Rough figures, taken from calculations and perturbed at random

SiC (space group F-43m), Al on interstitial sites, q = +3, 3C by approximate r2SCAN → migration enthalpy (in all three dimensions) 3.09 eV
rhombohedral perovskite LaAlO3, nearest-neighbour pair of one N atom in place of a host O atom and N at a site normally held by O by approximate HSE06 → pair binding energy for a Fermi level at the valence band's top -0.65 eV
InGaZnO4 (space group P2/m), Mg atom occupying a Zn site next to a Si_Ga substitution, an ordered alloy by approximate HSE06 → complex binding energy, Mg_Zn(0) + Si_Ga(+1) → Mg_Zn–Si_Ga(+1) 0.12 eV
HfZrO4 (space group Pc), W_Hf-Y_Zr complex, an ordered alloy by approximate HSE06 (remark: some electrons of W_Hf–Y_Zr(-5) may be the host's own; some electrons of W_Hf–Y_Zr(-7) may be the host's own; W_Hf–Y_Zr(-7) may not be converged) → energy of the -5/-7 transition above the valence band top 5.15 eV
beta-Ga2O3 (space group C2/m), silicon atom occupying a gallium site paired with zinc on the gallium site by approximate HSE06 → (+1/0) level measured from the valence band maximum 0.85 eV
ZrSiO4 (space group I41/amd), F on O's site next to a vacancy of O by approximate HSE06 → binding energy of the pair in charge state +3 0.76 eV
polar orthorhombic HfO2, nearest-neighbour pair of a single Ta atom replacing Hf and one Al atom in place of a host Hf atom by approximate HSE06 (remark: some electrons of Al_Hf–Ta_Hf(-3) may be the host's own) → transition level above valence band (-2/-3) 5.31 eV
silicon, nearest-neighbor pair of substitutional Pt on the Si sublattice and B substituting for Si by approximate HSE06 → ε(0/-1) referenced to the valence band edge 0.76 eV
ZnS, Cl_i in the +1 charge state, zinc-blende by approximate HSE06 → hopping barrier for long-range diffusion (in all three dimensions) 0.43 eV
bulk 2H-MoS2, extra H atom between lattice sites in the first coordination shell of N on the S sublattice by approximate HSE06 → charge-neutral pair binding energy 3.53 eV
α-quartz GeO2, F on O's site next to Y on Ge's site by approximate HSE06 → location of ε(+1/0) above the valence band edge 1.1 eV
ZnO (space group P63mc), S migration by the vacancy mechanism, wurtzite, on O's site, paired with a vacancy of O, charge 0 by approximate r2SCAN (remark: In r2SCAN, at the highest saddle, a mostly filled level lies 0.18 eV above the host's conduction edge, so with that method's gap the defect may not hold this charge there) → migration barrier (within the (0 0 1) plane) 2.85 eV
bixbyite In2O3, C_O-Si_In complex by approximate HSE06 (remark: C_O–Si_In(+5) has rearranged away from the named sites; C_O–Si_In(+5) may not be converged; C_O(+6) may not be converged) → equilibrium binding energy at mid-gap 0.65 eV
monoclinic ZrO2 (space group P21/c), vacancy of O next to a vacancy of O by approximate HSE06 (remark: at or just beyond a band edge in HSE06) → -2/-3 level relative to the VBM 5.3 eV
MgO (space group Fm-3m), one Ga atom in place of a host Mg atom paired with Na substituting for Mg at nearest-neighbour distance by approximate HSE06 → binding energy (positive if they attract) (Ga_Mg(+1) + Na_Mg(-1) → Ga_Mg–Na_Mg(0)) 0.88 eV
bulk 2H-WS2, Cl on S's site next to Cl on S's site by approximate HSE06 → transition level above valence band (0/-1) 1.55 eV
zinc-blende GaAs, nearest-neighbour pair of O at a site normally held by As and Cu occupying one Ga site by approximate HSE06 → association energy for Cu_Ga(-2) + O_As(+1) → Cu_Ga–O_As(-1) 0.97 eV
cubic GaP, Mg_Ga-V_Ga pair by approximate HSE06 (remark: Mg_Ga–v_Ga can rearrange into a lower defect) → ε(-3/-4) above the valence band maximum 1.31 eV
zinc-blende AlAs, nearest-neighbor pair of a H atom at an interstitial site and the As vacancy by approximate HSE06 → -1/-2 charge-state transition energy above the VBM 2.09 eV
β-Si3N4 (space group P63/m), Si vacancy paired with an extra, interstitial H atom by approximate HSE06 (remark: the host may rearrange around v_Si–H_i(-1); v_Si can rearrange into a lower defect) → energy released by the reaction v_Si(-2) + H_i(+1) → v_Si–H_i(-1) 2.96 eV
α-quartz SiO2, Hf_Si-V_O pair by approximate HSE06 (remark: at or just beyond a band edge in HSE06) → transition level above valence band (-1/-2) 8.18 eV
zinc-blende InP, Mg in interstitial configuration in charge state +2 by approximate r2SCAN → hopping barrier for long-range diffusion (in all three dimensions) 1.26 eV
wurtzite GaN (space group P63mc), nearest-neighbor pair of Mg replacing a Ga atom and substitutional Ca on the Ga sublattice by approximate HSE06 → binding energy with the Fermi level at the conduction band's bottom -0.4 eV
C (space group Fd-3m), Ge on C's site next to O on C's site by approximate HSE06 → Fermi-level-dependent binding energy at mid-gap 1.77 eV